Predictions of a model fitted to DFT for real and hypothetical materials

amorphous SiO2/HfO2 with an oxide layer of 50% P and 50% U
functional: ML-r²SCAN
remark: a learned potential made the glass; this method failed a lab check; the HfO2 is largely crystalline
Vth shift: -0.452 V

trigonal S2Te4Ti3 in P3m1, No. 156
functional: ML-r²SCAN+rVV10
estimated energy gap: 0.00 eV

glassy Si0.53Al0.19Y0.18Zr0.1O1.682N0.089
functional: ML-r²SCAN with HSE06's shift
remark: a learned potential made the glass; this method failed a lab check
estimated Eg (Tauc): 5.42 eV

hexagonal CdS (0001)B covered by PdCoO2 (01-12), coincidence cell 4
functional: ML-r²SCAN+rVV10 with HSE06 band edges
remark: this method failed a lab check
n-type Schottky barrier: 0.58 eV